Estimated by a model fitted to DFT

A pair made of a Cd substitutional on Hf and a La substitutional on Hf in HfO₂ in No. 29 was studied in ML-HSE, where its binding energy (positive if they attract) (Cd_Hf(0) + La_Hf(-1) → Cd_Hf–La_Hf(-1)) equals 0.75 eV.

Within estimated HSE, a pair made of a C-on-Si antisite defect and a Ti substitutional on Si in 4H-CSi (remark: shallow levels aren't counted) is found to have a transition level above valence band (0/-1) of 2.83 eV.

Within ML-HSE, a pair made of a P substitutional on O and a Si substitutional on Al in sapphire (Al₂O₃) is found to have a binding energy (positive if they attract) (between neutral defects) of 5.2 eV.

Zn on Si's site next to interstitial Mn in diamond cubic Si in Fd-3m was studied in ML-predicted HSE, where its binding energy (positive if they attract) (Zn_Si(-1) + Mn_i(+1) → Zn_Si–Mn_i(0)) equals 2.01 eV.